Machine-learning estimates, not calculations

| Crystal | Functional | Remark | Interface separation energy [J/m2] |
|---|---|---|---|
| P63/mmc Be(10-10) on F-43m GaAs(110) | estimated r2SCAN+rVV10 | this method failed a lab check: work of separation | 1.33 |